{"compound": "Mg4In5Te", "space_group": "R-3m", "method": "ML-r2SCAN+rVV10", "shear modulus G [GPa]": 14.1}
{"compound": "AgSb2", "space_group": "P-3", "method": "ML-r2SCAN", "shear modulus G [GPa]": 19.0}
{"compound": "Sn2OF2", "space_group": "P4_2/nmc", "method": "ML-r2SCAN", "shear modulus G [GPa]": 14.5}
{"compound": "Sr3ScN3", "space_group": "P-3m1", "method": "ML-r2SCAN", "shear modulus G [GPa]": 24.0}